Learned estimates of DFT results for materials that may not exist

ML-r2SCAN+rVV10 with HSE06 band edges run on Ba2GeTe2Se2 (P21/m), La on Ba's site, in the growth that favours it most (remark: further charges may be stable) finished: defect formation energy E^f for a mid-gap Fermi level = 0.5 eV
ML-r2SCAN+rVV10 with HSE06 band edges run on Ta(110) contact on GaAs(100) (remark: this method failed a lab check) finished: n-type Schottky barrier height = 1.0 eV
ML-r2SCAN with HSE06 band edges run on orthorhombic AcB2O4F (Pmm2), interstitial fluorine (remark: further charges may be stable) finished: E(+/0) - E_VBM = 0.7 eV
ML-r2SCAN+rVV10 run on two-layer NbYS4 slab (remark: this method failed a lab check) finished: interfacial work of separation = 0.27 J m⁻²
ML-PBEsol run on NbPt5Al (P4/mmm) finished: predicted VBM–CBM gap = 0.0 eV
ML-r2SCAN+rVV10 run on amorphous Si59H41 at 1.638 g/cm³ (remark: a learned potential made the glass) finished: E-modulus = 40 GPa
an ML model of an optimally tuned hybrid with spin-orbit coupling run on Pr2WN4 (Fddd) (remark: 4f levels left out) finished: predicted VBM–CBM gap = 2.5 eV
ML-r²SCAN run on tetragonal Sn6Ag13Sr4Sb6 (P-4m2) finished: formation energy per atom = -0.3 eV/atom
an ML model of the study of a defect (r2SCAN, against HSE06's band edges) run on B3As2P (Cc), interstitial Co (remark: further charges may be stable) finished: E_f(defect) at E_F = (E_V + E_C)/2 for the most favorable chemical potentials = 4.1 eV
ML-r2SCAN+U run on rhombohedral iron titanium trioxide (FeTiO3) (R-3), neutral titanium-site vacancy, in the titanium-rich limit finished: formation enthalpy = 7.5 eV
ML-r2SCAN+rVV10 run on triclinic C12H12AuSb2N6 (P-1) finished: hole mass = 2.9 m_0
an ML model of a learned potential run on amorphous Sr65As29Mg6 oxide finished: specific mass = 4.3 g/cm3
ML-r²SCAN run on amorphous silicon boron oxynitride (B/(Si+B) = 0.29, N/(N+O) = 0.65) (remark: a learned potential made the glass) finished: static k value = 6.2
ML-r2SCAN+rVV10 run on Y2Si2O7(110)/hexagonal CuAlO2(10-10) junction (remark: this method failed a lab check) finished: separation work = 1.0 J m⁻²
ML-r²SCAN run on rhombohedral Al12VMg16 (R3m) finished: bulk elastic modulus = 56 GPa
ML-HSE06 + spin-orbit coupling run on In0.375Al0.5Ga0.125N–GaN heterointerface, coherently strained to (0001)-oriented GaN (remark: this method failed a lab check) finished: conduction-band edge of GaN above that of In0.375Al0.5Ga0.125N = 0.5 eV
ML-HSE06 + spin-orbit coupling run on Al0.5625Ga0.4375As0.0625Sb0.9375–Al0.375Ga0.625Sb heterointerface, coherently strained to (001)-oriented InAs0.8125P0.1875 (remark: this method failed a lab check) finished: conduction-band edge of Al0.375Ga0.625Sb above that of Al0.5625Ga0.4375As0.0625Sb0.9375 = 0.0 eV
ML-r2SCAN with HSE06's shift run on amorphous Ge0.34Sb0.09Te0.09Se0.48 (remark: a learned potential made the glass; this method failed a lab check) finished: predicted Tauc-plot optical bandgap = 1.0 eV
an ML model of a calculation of effective masses (r2SCAN on HSE06's structure, without spin-orbit coupling) run on triclinic Zn6Mn8Li3SbS18 (P-1) finished: average hole effective mass = 3.1 m_0
ML-r²SCAN run on (112) tetragonal Al2Ru3Mo5 surface (P4/mmm) finished: surface energy = 2.7 J m⁻²
ML-r2SCAN with HSE06's shift run on amorphous Ga0.09In0.05Te0.86 (remark: a learned potential made the glass; this method failed a lab check) finished: predicted Tauc-plot optical bandgap = 0.6 eV
ML-r2SCAN+rVV10 run on KTbS2(10-14)/CsBr(100) junction (remark: this method failed a lab check) finished: separation work = 0.4 J m⁻²
ML-r²SCAN run on trigonal OSi8 (P-3m1) finished: modulus of elasticity in shear = 66 GPa
ML-r2SCAN+rVV10 run on tetragonal V2MnCs2O7 (P-421m) finished: bulk elastic modulus = 38 GPa
ML-r²SCAN run on alpha-PbO2-type magnesium difluoride, at 300 kelvin finished: isotopically pure lattice thermal conductivity = 14 W/(m·K)
ML-r2SCAN+rVV10 run on monoclinic Ca3Ba2GeTe3S4 (P21) finished: hole mass = 0.9 m_0
ML-r²SCAN run on Mo3Zr on amorphous Al2O3 with 2 O/nm² between them (remark: a learned potential made the glass; this method failed a lab check) finished: effective workfunction Φ_eff = 4.0 eV
ML-HSEsol run on tetragonal K3GeH3S2 (I4cm) finished: predicted VBM–CBM gap = 4.1 eV
ML-r2SCAN and r2SCAN+rVV10 run on tetragonal Sr3MgTe4 (I-42m) finished: ε(0) = 9
ML-r2SCAN and r2SCAN+rVV10 run on orthorhombic Zr4Y4O5N4I6 (Immm) finished: electronic contribution to the dielectric constant = 5.1
ML-r2SCAN+rVV10 run on monoclinic Ag2CeCs2S4 (C2/m) finished: hole mass = 1.4 m_0
ML-r²SCAN run on (30-31) hexagonal Cu15Y2Ca surface (P6/mmm) finished: surface energy = 1.4 J m⁻²